Predictions of a model fitted to DFT for real and hypothetical materials

Calculations on Al$_3$Li$_3$MgP$_6$Si(001) in P2$_1$ (from the bulk band edges) with ML-DFT-HSE06 yield an ionisation energy of 4.92 eV.

Calculations on langasite-type Ca$_3$Ga$_3$O$_{14}$Si$_2$Ta(10$\bar{1}$0) (from the bulk band edges) with ML-DFT-HSE06 yield an ionisation energy of 8.88 eV.

With ML-DFT-HSE06, we obtain for AlBrCa$_2$O$_3$(111) in P4/nmm (from the bulk band edges) an ionisation energy of 6.07 eV.

With ML-r²SCAN+rVV10, we obtain for the (011) surface of RbHfAsS in P21/m (from the bulk band edges) an ionisation energy of 3.57 eV.